{"compound": "Zn2InPS2", "space_group": "Cmc21", "system": "temperature: 300", "method": "ML-r²SCAN+rVV10", "average lattice thermal conductivity κL at room temperature without isotope scattering (Boltzmann transport equation, r2SCAN) [W/m·K]": 21}
{"compound": "C20H14N2", "space_group": "P-1", "method": "ML-r²SCAN", "average lattice thermal conductivity κL at room temperature without isotope scattering (Boltzmann transport equation, r2SCAN) [W/m·K]": 2.0}
{"compound": "C₅H₅CdIN₆O", "space_group": "P2₁/c", "method": "ML-r²SCAN", "average lattice thermal conductivity κL at room temperature without isotope scattering (Boltzmann transport equation, r2SCAN) [W/m·K]": 1.0}
{"compound": "Th₃V₄GaNi₂O₁₈", "space_group": "P-1", "system": "temperature: 300 K", "method": "ML-r²SCAN+U", "lattice thermal conductivity κ_pure of isotopically pure material [W/m·K]": 4}
{"compound": "Mg₂BN₂F", "space_group": "P-4", "system": "temperature: 300 K", "method": "ML-r²SCAN", "lattice thermal conductivity κ_pure of isotopically pure material [W/m·K]": 10}
{"compound": "LiLuO₂", "space_group": "I4₁/amd", "method": "ML-r²SCAN+rVV10", "average lattice thermal conductivity κL at room temperature without isotope scattering (Boltzmann transport equation, r2SCAN) [W/m·K]": 4}
{"compound": "Ag₂RhAlO₄", "space_group": "P-3m1", "system": "temperature: 300 K", "method": "ML-r²SCAN", "lattice thermal conductivity κ_pure of isotopically pure material [W/m·K]": 43}
{"compound": "Rb₄Sr₄BiV₃O₁₆", "space_group": "P-1", "method": "ML-r²SCAN", "average lattice thermal conductivity κL at room temperature without isotope scattering (Boltzmann transport equation, r2SCAN) [W/m·K]": 0.9}